# Properties predicted by machine learning for possibly hypothetical materials (not first-principles results)

compound  space group  theory  plasma energy [eV]
ordered LaZn2In0.5Al1.5  P-4m2  ML-DFT-r2SCAN  4.39
NiPt10Ru  I41md  ML-DFT-r2SCAN  5.18
Al9Ca4MoNb5Y3  C2/m  ML-DFT-r2SCAN  2.12
GaHf3Mo3V6W3  P6/mmm  ML-DFT-r2SCAN  2.90
Y3Cu3Ge2Si  P-62m  ML-DFT-r2SCAN  2.02
Ag16Ca6N  Im-3m  ML-DFT-r2SCAN  3.57
CaY2Zr3Al3Ag6  P2/c  ML-DFT-r2SCAN  2.30
MgP2Ru3  C2/m  ML-DFT-r2SCAN  2.89
Pt38Rh4Sb2Sc21Zr6  P-3  ML-DFT-r2SCAN  2.09
Ba4O12V3Y  Im-3m  ML-DFT-r2SCAN  1.30
Ag2CaGa4  Pbcn  ML-DFT-r2SCAN  4.55
TiRh3Ir8  P-3m1  ML-DFT-r2SCAN  6.64